* largely disordered CaPt/amorphous HfSiO<sub>4</sub>: ML-r2SCAN (remark: a learned potential made the glass; this method failed a lab check) effective work function 3.69 eV
* ReTi/amorphous HfO<sub>2</sub>, interfacial oxygen 4.5 nm⁻²: ML-r2SCAN (remark: a learned potential made the glass; this method failed a lab check) effective work function 3.94 eV